Estimated by a model fitted to DFT

## diamond, Sb_C-Si_C pair
ML-estimated HSE06 results
binding energy (positive if they attract) (Fermi level at the conduction band's bottom): -2.01 eV

## zincite (ZnO), extra Cr atom between lattice sites paired with an interstitial F atom at nearest-neighbour distance
ML-HSE06 results
neutral complex dissociation energy: 2.69 eV

## zinc-blende GaP, nearest-neighbour configuration of Ti at a site normally held by Ga and Se occupying one P site
ML-HSE06 results
defect-pair binding energy for Se_P(+1) + Ti_Ga(0) → Se_P–Ti_Ga(+1): 0.21 eV

## α-Al2O3 (space group R-3c), vacancy of Al next to interstitial Mn
ML-estimated HSE06 results
stabilization energy of the pair in v_Al(-3) + Mn_i(+1) → v_Al–Mn_i(-2): 2.76 eV

## wurtzite GaN, nearest-neighbour configuration of the O_i defect and the Zn-on-Ga substitution
ML-estimated HSE06 results
binding energy (positive if they attract) (Fermi level at the conduction band's bottom): -0.94 eV

## α-SnO, nearest-neighbor pair of interstitial H and substitutional Mo on the Sn sublattice
ML-HSE06 results
binding energy of the pair in charge state +2: -0.11 eV

## fluorite CeO2, complex of substitutional hafnium on the cerium sublattice and a lithium interstitial
ML-estimated HSE06 results
binding energy for all-neutral constituents: 0.36 eV

## β-Si3N4, Y on Si's site next to Zr on Si's site
ML-predicted HSE06 results
binding energy of the complex formed via Y_Si(-1) + Zr_Si(0) → Y_Si–Zr_Si(-1): 0.04 eV

## InGaZnO4 (space group P2/m), substitutional F on the O site with Cd at a site normally held by In as its nearest neighbour, an ordered alloy
surrogate HSE06 results
binding energy of the pair in charge state 0: 0.61 eV

## polar orthorhombic HfO2, Cd_Hf-La_Hf pair
ML-HSE06 results
neutral binding energy: 0.9 eV

## cubic Y2O3, Nb on Y's site next to Nb on Y's site
surrogate HSE06 results
binding energy of the +3 complex: -0.18 eV

## bulk 2H-WS2, nearest-neighbour configuration of Re on the W sublattice and the Co_i defect
ML-estimated HSE06 results
binding energy evaluated at mid-gap: -0.28 eV

## sinoite (Si2N2O), nearest-neighbour pair of one I atom in place of a host O atom and Hf occupying one Si site
surrogate HSE06 results
neutral-state association energy: 1.24 eV

## silicon, nearest-neighbor pair of a Co interstitial and Nb on the Si site
surrogate HSE06 results
binding energy for Nb_Si(+1) + Co_i(+1) → Nb_Si–Co_i(+2): -0.16 eV

## rutile SnO2, nearest-neighbor pair of substitutional germanium on the tin sublattice and carbon in place of one oxygen atom
ML-predicted HSE06 results
binding energy of the neutral pair: 0.92 eV

## Hf0.5Zr0.5O2 in hafnia's polar orthorhombic form, with Hf and Zr in alternate (001) planes, 1NN complex of a single C interstitial with N occupying one O site
surrogate HSE06 results
binding energy (positive if they attract) (between neutral defects): 2.44 eV

## 4H-SiC, Be in place of one C atom paired with Mg in place of one Si atom
ML-HSE06 results
reaction energy gain for Be_C(-1) + Mg_Si(-2) → Be_C–Mg_Si(-3): -0.77 eV

## rhombohedral LaAlO3 (space group R-3c), Be_La substitution next to a missing Al atom
ML-estimated HSE06 results
energy gain upon Be_La(-1) + v_Al(0) → Be_La–v_Al(-1): 0.81 eV

## 2H-MoS2, Ta on Mo's site next to Ti on Mo's site
surrogate HSE06 results
binding energy (positive if they attract) (Ta_Mo(-1) + Ti_Mo(-2) → Ta_Mo–Ti_Mo(-3)): -1.01 eV

## In0.5Ga0.5As, with In and Ga in alternate (001) planes (the real alloy is mostly random), nearest-neighbor pair of Ta at a Ga site and a S_As substitution
ML-HSE06 results
binding energy for E_F pinned at the conduction band's bottom: 0.3 eV

## zinc-blende ZnSe, Te on Se's site next to interstitial Be
estimated HSE06 results
energy gain upon Te_Se(0) + Be_i(+2) → Te_Se–Be_i(+2): 0.17 eV

## zinc-blende GaAs, extra Li atom between lattice sites with O substituting for As as its nearest neighbour
estimated HSE06 results
binding energy for E_F pinned at the valence band's top: -0.14 eV

## bixbyite Sc2O3, complex of boron on the scandium site and silicon at an oxygen site
estimated HSE06 results
binding energy (positive if they attract) (Fermi level at mid-gap): 3.35 eV

## 2H-WSe2, C atom occupying a W site next to Sn in place of one W atom
ML-predicted HSE06 results
binding energy, neutral complex from neutral partners: 0.47 eV